Approximate values from a learned model for materials that may not exist (not calculations)

When Ca3Cu4Al4 [P-43m] is calculated with ML-r2SCAN, the shear modulus is 33.5 GPa.

We ran ML-r2SCAN on KSr3Ti2Nb2O12 [P-4m2] and found that its shear modulus is 112 GPa.

When La2Y3Ge4 [P21/c] is calculated with ML-r2SCAN, the shear modulus is 39.5 GPa.

When Na4Mg4Pb3 [C2/m] is calculated with ML-r2SCAN, the shear modulus is 16.4 GPa.

When Lu3Np6S3BrO10 [P-1] is calculated with ML-r2SCAN+U+rVV10, the shear modulus is 44.5 GPa.

When Ca3Pt4Si2 [C2/m] is calculated with ML-r2SCAN, the shear modulus is 31.0 GPa.

We ran ML-r2SCAN on Ba3LaAuO6 [R-3c] and found that its shear modulus is 38.9 GPa.

When Ca3RhBi3 [Immm] is calculated with ML-r2SCAN+rVV10, the shear modulus is 19.6 GPa.